| compound | symmetry | method | remark | result |
|---|---|---|---|---|
| InAs0.125P0.875/In0.25Al0.375Ga0.375As on InP(001) | - | ML-HSE06 with spin–orbit coupling | this method failed a lab check | hole barrier from the first layer into the second -0.25 eV |
| tetragonal Mg₃Ni₂O₅ | I-4m2 | ML-r²SCAN | - | mean lattice thermal conductivity with one isotope of each element at 300 K by the Boltzmann equation in r2SCAN 29.4 W/(m K) |